## CdZn7Se8 (F-43m), interstitial Se
ML-r2SCAN with HSE06 band edges results
remark: further charges may be stable
donor level (+/0) above Ev: 0.4 eV

## Ag2CdSiO4 (Pmn21, orthorhombic), antisite cadmium on the silver sublattice (Cd_Ag)
ML-r2SCAN with HSE06 band edges results
remark: further charges may be stable
donor level (+/0) above Ev: 1.6 eV

## scandium chromate (Pbcn, orthorhombic), hydrogen interstitial defect (H_i)
ML-hybrid DFT (HSE06) results
remark: further charges may be stable
donor level (+/0) above Ev: 2.6 eV

## Li2CdBr4 (Cmmm, orthorhombic), bromine-site vacancy (V_Br)
ML-r2SCAN with HSE06 band edges results
remark: further charges may be stable
donor level (+/0) above Ev: 3.4 eV